Machine-learning estimates, not calculations

## monoclinic HfO2 (#14), nearest-neighbor C_Hf–Li_i pair
surrogate hybrid DFT (HSE06) results
remark: shallow levels aren't counted
transition level above valence band (+4/+3): 0.07 eV